Task: estimate the ML-r²SCAN with HSE06 band edges result for Al substituting for Ge in cubic Ca3GeO [Pm-3m, cubic] (in the growth that favours it most) (remark: further charges may be stable).
Answer: formation energy with the Fermi level at midgap 0.33 eV

Q: What does ML-r²SCAN with HSE06 band edges give for an O-site vacancy in triclinic MgWO4·H2O [P-1, triclinic] (in the growth that favours it most) (remark: further charges may be stable)?
A: The formation energy with the Fermi level at midgap is 2.18 eV.

Task: estimate the ML model of the study of a defect (r²SCAN, against HSE06's band edges) result for Al substituting for Si in monoclinic Be2GeSiN4 [Pc, monoclinic] (remark: further charges may be stable).
Answer: defect formation energy at mid-gap under the most favorable growth conditions 0.11 eV

Task: estimate the ML-r²SCAN with HSE06 band edges result for interstitial Ba in Ba3SrH2I4F2 [C2/m] (in the growth that favours it most) (remark: further charges may be stable).
Answer: formation energy with the Fermi level at midgap 2.57 eV